Q: What does ML-r2SCAN+rVV10 give for the (011) surface of Ba6P5 (Immm)?
A: The WF is 2.44 eV.